# Approximate values from a learned model for real and hypothetical materials

CuSiN₂(110) in I4̄2d, #122 was studied in ML-DFT-r2SCAN, where its DFT-r2SCAN adsorption energy of atomic sulfur equals -0.65 eV.

Within ML-r2SCAN+rVV10 with HSE06 band edges, a Se-site vacancy (VSe) in Zn₂OSe in P4̄m2, #115 (optimal growth conditions for forming the defect) (remark: further charges may be stable) is found to have a ΔHf (EF = E_VBM + Eg/2) of 0.40 eV.

Within ML-DFT-r2SCAN, MnSr₂As₂ in Cmc2₁, #36 is found to have an electron band mass of 0.57 m_0.

Ga₅ZnTh₂O₈ in P2/m, #10 was studied in ML-DFT-r2SCAN, where its predicted band gap equals 0.00 eV.

GaFe₄Mn(0001) in P6̄, #174 was studied in ML-DFT-r2SCAN, where its workfunction equals 4.40 eV.

Within ML-DFT-r2SCAN, amorphous SiO2/HfO2 with an oxide layer of 75% W and 25% K (remark: a learned potential made the glass; this method failed a lab check; the HfO2 is largely crystalline) is found to have a Vt shift of -0.833 V.

Within ML-r2SCAN+U, MnW₂O₅ in Pnma, #62 is found to have a hole effective mass of 4.2 m_0.

Within ML-DFT-r2SCAN, a crystalline TiTc gate on amorphous ZrO₂ (remark: a learned potential made the glass) is found to have a work of adhesion Wad for rigid separation of 3.80 J/m^2.

Pt₃Pb₂O₈ in C2/m, #12 was studied in ML-r2SCAN+rVV10, where its formation enthalpy equals -0.87 eV/atom.

A S atom occupying a N lattice site (SN) in TiMg₄N₄ in P1̄, #2 was studied in ML-r2SCAN with HSE06 band edges (remark: further charges may be stable), where its E(+/0) - E_VBM equals 2.69 eV.

an amorphous SiO₂/HfO₂ stack with an oxide layer whose cations are 50% barium and 50% thorium was studied in ML-DFT-r2SCAN (remark: a learned potential made the glass; this method failed a lab check; the HfO2 is largely crystalline), where its Vt shift equals -0.938 V.

OsSn₁₄In₇Ta₄Sc₂₁ in R3̄m, #166 was studied in ML-DFT-r2SCAN, where its plasma energy ħω_p equals 1.65 eV.

The (0001) surface of Co8Ga7Sn5 in P3m1 was studied in ML-RPBE, where its E_ads(H) from RPBE equals -0.04 eV.

a-SiO₂–Al₂O₃–B₂O₃ (71 mol% SiO₂, 16.1 mol% Al₂O₃, 12.9 mol% B₂O₃) was studied in ML-r2SCAN+rVV10 (remark: a learned potential made the glass), where its ρ equals 2.25 g/cc.

Within ML-DFT-HSE06, Bi₂LaK₃O₆(0001) in P3̄m1, #164 (from the bulk band edges) is found to have an ionisation energy of 4.12 eV.

Ni₆CuAl₁₄Ca₃ in C2/m, #12 was studied in ML-r2SCAN+D4, where its rigidity modulus equals 67 GPa.